Approximate values: calculated results with some random noise added.

The approximate r²SCAN result for the solute–vacancy pair binding energy (negative = repulsive) of nickel-vacancy-assisted migration of nickel-site platinum in Ni (Fm$\bar{3}$m, cubic, fcc) is 0.1 eV.
Evaluating the E$_{m}$ in the (1 0 0) plane (upper bound) for N migration by the vacancy mechanism in HfO2 (P21/c, monoclinic, on O's site, paired with a vacancy of O, charge -1) with approximate r²SCAN gives about 3.43 eV.
This section concerns Al in place of Ge or Si at the interface of Si0.5Ge0.5 on Si(110) (1.19×10¹⁴ per cm²) (remark: the alloy is an ordered stand-in), whose impurity energy at the interface relative to the Si interior in approximate HSE is about -0.3 eV.
The electron Schottky barrier that approximate r²SCAN+rVV10 with HSE06 band edges assigns to IrSb$_{3}$(110) contacted by HfRu(110) (remark: this method failed a lab check: a barrier's change between two metals on one substrate) is about 1.1 eV.
Question: For C dissolved in Ni at 650 K, what is the grain boundary segregation free energy in approximate r²SCAN? Answer: -0.76 eV.
The approximate r²SCAN number for the metastable (2−/−) defect level above the top of the valence band of a vacancy on the gallium sublattice next to a hydrogen interstitial defect (V$_\text{Ga}$–H$_\text{i}$) in GaInO$_{4}$Zn (P2/m, monoclinic, an ordered alloy) is 0.4 eV.
This section concerns the W Σ13(510) GB with interstitial P at site 1, whose segregation energy per point defect in approximate r²SCAN (Ansatz, on a learned potential's structure, coarse mesh) is about -3.74 eV.
The short answer is that the approximate r²SCAN migration barrier for 3D diffusion for migration of the potassium interstitial in SZn (F$\bar{4}$3m, cubic, zinc-blende, q = +1) (remark: The lowest form's or the saddle's largest moves, in the smaller cell and then in HSE06, add up to over 0.8 Å, so HSE06's value is less sure) is 0.40 eV.
The work of separation that approximate r²SCAN+rVV10 assigns to Fm-3m KBr(100) on P3121 GeO2(10-11) is about 0.11 J m-2.
Based on approximate r²SCAN+rVV10 with HSE06 band edges, the electron Schottky barrier for I4/mmm MoSi2(001) on Fm-3m HfO2(111) (remark: this method failed a lab check: a barrier's change between two metals on one substrate) is estimated at 1.59 eV.
As for titanium substituting for molybdenum next to a vacancy on the molybdenum sublattice (TiMo–VMo) in 2H-MoS$_{2}$ (P6$_{3}$/mmc, hexagonal) (remark: Ti_Mo–v_Mo(-3) may not be converged), the (3−/2−) defect level above the top of the valence band with approximate r²SCAN comes out at about 0.70 eV.
Going by approximate r²SCAN, the solute energy difference (germanium interior minus silicon interior) for P in place of Ge or Si at the interface of Ge on Si(110) (1.59×10¹⁴ per cm²) should be 0.10 eV.
In the case of Ge substituting for Ga or In at the In$_{0.5}$Ga$_{0.5}$As/InP(001) interface (1.43×10¹⁴ per cm²), the energy for In-site substitution in the seventh InP atomic plane with respect to the main interfacial site from approximate r²SCAN is 0.19 eV.
For an Er$_{3}$Si$_{5}$/Si(001) stack, with interfacial Be (remark: this method failed its lab check; 4f levels left out), approximate r²SCAN with HSE06 band edges gives the electron Schottky barrier as about -0.3 eV.
With the approximate PBE0 functional, the (0/+) defect level above the top of the valence band for F on O's site next to a vacancy of Ge in alpha-quartz GeO2 (P3121) (remark: F_O–v_Ge(+1) can rearrange into a lower defect; F_O–v_Ge can rearrange into a lower defect) works out to 3.2 eV.
Next is a Mo/F-terminated diamond(001) stack (remark: this method failed its lab check), where approximate r²SCAN with HSE06 band edges puts the hole Schottky barrier at about 4.4 eV.
